Neither calculated nor measured, every value below is a machine-learned model's estimate of what the named method would find. Some random noise has been added.

Our ML-r²SCAN+rVV10 estimate of the relaxed separation work (lower of the values for leaving the impurity on the film or on the substrate) for NiAl(110) on WSi-terminated W₅Si₃(110) (W5Si3 type) with magnesium at a dose of 4.5e14 cm^-2 trapped beneath the film (remark: this method has passed no lab check, and failed one on pairs that react) is 2.0 J/m2.
When Rh(001) deposited over magnesium at a dose of 8.6e14 cm^-2 on LiNbO₃(11-20) (lithium niobate type) (remark: not checked against measurements) is treated with ML-r2SCAN meta-GGA, the film-substrate work of separation (including relaxation, with the impurity remaining on the surface where it is more stable) is 1.20 J/m2.
Question: For Ag(001) on Ti-terminated Ti₅Si₃(0001) (Mn5Si3 type) with carbon at 0.83 monolayer coverage trapped beneath the film (remark: not checked against measurements), what is the impurity-modified work of separation in ML-r2SCAN meta-GGA? Answer: about 0.9 J/m2.
With exchange and correlation described by ML-r2SCAN meta-GGA, the relaxed adhesion energy (work per area to split the interface, minimized over which surface keeps the impurity) for the interface between Mo(110) and Ru-terminated RuSi(111) (caesium chloride type) containing oxygen impurities at 8.5e14 cm⁻² (remark: not checked against measurements) is 1.4 J/m2.
With exchange and correlation described by ML-r2SCAN meta-GGA, the separation energy per unit area (after relaxation, impurity kept on the side that minimizes the energy) for Ag(111) in contact with W₂C(101) (ζ-Fe2N type) across an interface containing an amount of titanium equivalent to 0.25 ML (remark: not checked against measurements) is about 2.19 J/m2.
For the Mo(110)/ScPO₄(100) (zircon type) interface with zirconium at an areal density of 2.6 nm^-2 (remark: not checked against measurements), the work of separation after relaxation at the ML-r2SCAN meta-GGA level of theory is about 0.4 J/m2.
Going by ML-r2SCAN meta-GGA, the work of separation after relaxation for the interface between NiAl(110) and Li₂O(110) (antifluorite type) containing 4.5e14 atoms/cm² of chlorine (remark: not checked against measurements) should be about 0.4 J/m2.
The ML-r²SCAN+rVV10 number for the interfacial work of separation (both surfaces relaxed, impurity retained by the one that binds it more strongly) of TiN(001) (rock salt type) covered first with a sheet density of 6.2e14 hydrogen atoms per cm² and then with Au(001) (remark: this method has passed no lab check, and failed one on pairs that react) is 1.1 J/m2.
For Ru(0001)/B-terminated ZrB₂(0001) (aluminium diboride type) with nitrogen at 7.7 atoms per nm² between film and substrate (remark: this method has passed no lab check, and failed one on pairs that react), we find the ML-r²SCAN+rVV10 relaxed separation work to be 2.9 J/m2.
Using ML-r²SCAN+rVV10, we find that the work of separation for Cu(111) on MoO₂(010) (tugarinovite type) with 11.2 carbon atoms per square nanometre between them (remark: this method has passed no lab check, and failed one on pairs that react) is 0.6 J/m2.
